## Y10Sc19AuN30 [I-4]
ML-r2SCANh results
density: 5.2 g/cm³

## Zn15In8Ga2Ag15 [P4/mmm]
ML-r2SCAN results
interband ε2 (0.5 eV): 140

## Ba2Zr3O8 [C2/m]
ML-r2SCAN results
electronic polarisability: 24 Å³ per formula unit

## Sc2Au5Ge [Cmcm]
ML-r2SCAN results
resistivity times mean free path along worst axis: 30 ×10⁻¹⁶ Ω m²

## W2CoB2 [Immm]
ML-r2SCAN results
reflectance (550 nm): 53 %

## Ti12Ga8Co13Ir7 [I-4m2]
ML-r2SCAN results
transverse sound speed: 3.2 km/s

## Al2(Zr2S5)(ZrS3)2 [Pc]
ML-r2SCAN results
estimated gap slope with log volume: 1.5 eV

## dipotassium sulfate [Fddd]
ML-r2SCAN shifted to the HSE06 gap results
refractive index at 589 nm (along c): 1.5

## K3YP2S8 [P212121]
ML-r2SCAN shifted to the HSE06 gap+SOC results
birefringence at 589 nm: 0.07

## AgMnTe2Se6 [C2]
ML-r2SCAN+rVV10 results
Debye temperature: 159 K

## HgGe2Bi2 [P4/mmm]
ML-r2SCAN results
highest plasma frequency: 6.1 eV

## Sc2LaRh2 [P-3m1]
ML-r2SCAN results
lowest plasma frequency: 3.2 eV

## P-4m2 InGaSb2(100) [zincblende (110)] on Fm-3m LiCl(100)
ML-r2SCAN+rVV10 with HSE06 band edges results
conduction offset (film less substrate): -4.2 eV

## Ca7Fe7Ni2 [P-3m1]
ML-r2SCAN results
bulk over shear modulus: 1.9

## InGaP2(001)–MoN interface
ML-r2SCAN with HSE06 band edges results
remark: this method failed a lab check
hole barrier: 1.0 eV

## Ta4Ti3Mo4 [C2/m]
ML-r2SCAN results
reflectance (650 nm): 58 %